Estimated by a model fitted to DFT

| compound | theory | remark | result |
|---|---|---|---|
| I4/mmm NbPd3(001) on Fm-3m Cu(110) | ML-r2SCAN+rVV10 | - | separation work 3.7 J/m2 |
| orthorhombic Rh2S3(010) on top of HfO2(110) (Pca21) | ML-r2SCAN+rVV10 | - | separation work 1.2 J/m2 |
| monoclinic Co2Al9(011) on top of hexagonal Sc2O2S(0001) | ML-r2SCAN+rVV10 | this method failed a lab check: work of separation | separation work 1.5 J/m2 |
| tetragonal Mo3B2(100) on top of orthorhombic VB(010) | ML-r2SCAN+rVV10 | - | separation work 6.8 J/m2 |
| Pm-3m Cu3Au(111) on P42/mnm RuO2(100) | ML-r2SCAN+rVV10 | - | separation work 1.7 J/m2 |
| P-4m2 CdZnTe2(112) [zincblende (110)] on Pca21 PtGeSe(010) | ML-r2SCAN+rVV10 | - | separation work 0.6 J/m2 |
| tetragonal Nb4O5(100) on top of cubic VRh3(111) | ML-r2SCAN+rVV10 | - | separation work 3.8 J/m2 |
| Fm-3m Ag(100) on Pnma Co2Si(101) | ML-r2SCAN+rVV10 | - | separation work 2.7 J/m2 |
| Rh(001)/Ti-terminated Ti2AlN(0001) interface | ML-r2SCAN+rVV10 | this method has passed no lab check, and failed one on pairs that react | ideal work of separation (W_sep) 6.8 J/m2 |
| cubic V3Sn(110) on top of tetragonal In(110) | ML-r2SCAN+rVV10 | - | separation work 3.1 J/m2 |
| P-6m2 LiPd(10-11) on R-3m PdCoO2(0001) | ML-r2SCAN+rVV10 | - | separation work 3.6 J/m2 |
| hexagonal Pd2Si(11-21) on top of orthorhombic ZrGe(010) | ML-r2SCAN+rVV10 | - | separation work 2.6 J/m2 |
| hexagonal Be(10-10) on top of cubic Ni(111) | ML-r2SCAN+rVV10 | - | separation work 4.5 J/m2 |
| Pt(001)/Ta-terminated ε-TaN-structured TaN(0001) interface | ML-r2SCAN+rVV10 | this method has passed no lab check, and failed one on pairs that react | ideal work of separation (W_sep) 6.4 J/m2 |
| cubic NbRh3(111) on top of cubic NbIr3(100) | ML-r2SCAN+rVV10 | - | separation work 5.5 J/m2 |
| tetragonal TaO2(100) on top of rhombohedral KLaS2(0001) | ML-r2SCAN+rVV10 | this method failed a lab check: work of separation | separation work 0.4 J/m2 |
| monoclinic Pt5Se4(001) on top of monoclinic Sc2Si2O7(010) | ML-r2SCAN+rVV10 | this method failed a lab check: work of separation | separation work 0.7 J/m2 |
| tetragonal NbRu(101) on top of tetragonal Mo2N(101) | ML-r2SCAN+rVV10 | - | separation work 5.2 J/m2 |
| cubic Ag(110) on top of hexagonal BaAg5(0001) | ML-r2SCAN+rVV10 | - | separation work 1.9 J/m2 |
| tetragonal WSi2(001) on top of cubic LaZn(100) | ML-r2SCAN+rVV10 | - | separation work 3.3 J/m2 |
| cubic SrMg(111) on top of cubic ZnSe(110) | ML-r2SCAN+rVV10 | this method failed a lab check: work of separation | separation work 1.2 J/m2 |
| P63/mmc VP(10-10) on Pm-3m YPt3(110) | ML-r2SCAN+rVV10 | - | separation work 3.6 J/m2 |
| rhombohedral NaHoS2(10-14) on top of tetragonal Rb2CaH4(001) | ML-r2SCAN+rVV10 | - | separation work 0.3 J/m2 |
| rhombohedral YI3(0001) on top of trigonal Hf2N2S(0001) | ML-r2SCAN+rVV10 | - | separation work 0.3 J/m2 |